These calculated values have been blurred a little, so none is exact

compound & space group & system & method & remark & result \\
\hline
baddeleyite-type HfO$_{2}$ & - & zirconium-scandium pair (Zr$_{\mathrm{Hf}}$–Sc$_{\mathrm{Hf}}$) & approximate HSE06 & - & binding energy (positive if they attract) (Fermi level at the conduction band's bottom) -0.29 eV \\
4H-SiC & - & vacancy-titanium pair (Vac$_{\mathrm{Si}}$–Ti$_{\mathrm{Si}}$) & approximate HSE06 & Ti_Si–v_Si(+1) can rearrange into a lower defect; Ti_Si–v_Si(0) can rearrange into a lower defect; Ti_Si–v_Si can rearrange into a lower defect & transition level above valence band (+1/0) -0.22 eV \\
quartz (SiO$_{2}$) & P3$_{2}$21, No. 154 & phosphorus-magnesium pair (P$_{\mathrm{Si}}$–Mg$_{\mathrm{Si}}$) & approximate HSE06 & the host may rearrange around Mg_Si–P_Si(+1); the host may rearrange around Mg_Si(0) & binding energy (positive if they attract) (Mg_Si(0) + P_Si(+1) → Mg_Si–P_Si(+1)) 0.96 eV \\